Approximate values from a learned model for known or invented materials:

a-SiO2/a-HfO2 (oxide layer: 75% Al + 25% P); ML-DFT (r2SCAN) (remark: a learned potential made the glass; this method failed a lab check; the HfO2 is largely crystalline); shift in threshold voltage 0.055 V
a-SiO2/a-HfO2 (oxide layer: 50% Th + 50% Mo); ML-DFT (r2SCAN) (remark: a learned potential made the glass; this method failed a lab check; the HfO2 is largely crystalline); shift in threshold voltage -0.285 V
a-SiO2/a-HfO2 (oxide layer: 75% Lu + 25% Sm); ML-DFT (r2SCAN) (remark: a learned potential made the glass; this method failed a lab check; the HfO2 is largely crystalline); shift in threshold voltage -0.300 V
a-SiO2/a-HfO2 (oxide layer: 50% Be + 50% La); ML-DFT (r2SCAN) (remark: a learned potential made the glass; this method failed a lab check; the HfO2 is largely crystalline); shift in threshold voltage -0.354 V
a-SiO2/a-HfO2 (oxide layer: 50% Ga + 50% Nb); ML-DFT (r2SCAN) (remark: a learned potential made the glass; this method failed a lab check; the HfO2 is largely crystalline); shift in threshold voltage 0.001 V
amorphous SiO2/HfO2 interface with 3.6×10¹⁴ cations per cm² (50% Lu, 50% Nb) added as an oxide layer; ML-DFT (r2SCAN) (remark: a learned potential made the glass; this method failed a lab check; the HfO2 is largely crystalline); shift in threshold voltage -0.066 V
amorphous SiO2/HfO2 gate stack with 3.6×10¹⁴ cations/cm² in its GaO_x dipole layer; ML-DFT (r2SCAN) (remark: a learned potential made the glass; this method failed a lab check; the HfO2 is largely crystalline); shift in threshold voltage 0.134 V
a-SiO2/a-HfO2 (oxide layer: 50% La + 50% Th); ML-DFT (r2SCAN) (remark: a learned potential made the glass; this method failed a lab check; the HfO2 is largely crystalline); shift in threshold voltage -0.515 V